Estimates from a network trained on simulations for possibly hypothetical materials (not first-principles results):

Calculations on K0.5Na0.5NbO3/Sr0.5Pb0.5Zr0.5Hf0.5O3 on Y0.5Bi0.5Ga0.25Lu0.75O3(001) with an ML model of a dielectric-dependent hybrid+SOC (remark: this method failed a lab check) yield a ΔE_v (first layer relative to the second layer) of -0.7 eV.
With an ML model of a dielectric-dependent hybrid+SOC, we obtain for the PbZr₀.₅Ti₀.₅O₃/LaScO₃ heterojunction on BaSnO₃(001) (remark: this method failed a lab check) a ΔE_v (first layer relative to the second layer) of 0.9 eV.
With an ML model of a dielectric-dependent hybrid+SOC, we obtain for the β-Al₀.₇₅In₀.₂₅GaO₃/β-Al₀.₅Ga₁.₅O₃ heterojunction on β-Ga₂O₃(010) (remark: this method failed a lab check) a ΔE_v (first layer relative to the second layer) of -0.1 eV.
With an ML model of a dielectric-dependent hybrid+SOC, we obtain for β-Ga2O3/β-In0.5Ga1.5O3 on β-Ga2O3(010) (remark: this method failed a lab check) a ΔE_v (first layer relative to the second layer) of -0.1 eV.